# Properties predicted by machine learning (not first-principles results)

CuHgTeBr (No. 33)
functional: ML-r2SCAN+rVV10
modulus of rigidity (G): 10.2 GPa

CrGaS (I4mm)
functional: ML-r2SCAN+rVV10
modulus of rigidity (G): 46.0 GPa